Surrogate-model predictions

ML-r2SCAN+rVV10 with HSE06 band edges gives Fm-3m Pd(110) on Pbcm TlF(100) (remark: this method failed a lab check) an electron barrier of 1.3 eV.
ML-r2SCAN+rVV10 with HSE06 band edges predicts that cubic CoSi2(111) on a trigonal CaZn2P2(10-11) substrate (remark: this method failed a lab check) has an electron barrier of 1.0 eV.
ML-r2SCAN+rVV10 with HSE06 band edges predicts that cubic Cu(111) on a Sr3Sb2(0001) (P-3m1) substrate (remark: this method failed a lab check) has an electron barrier of 0.2 eV.
ML-r2SCAN+rVV10 with HSE06 band edges predicts that R-3m B13C2(01-12) on I41/amd LuPO4(110) (remark: this method failed a lab check) has an electron barrier of 3.2 eV.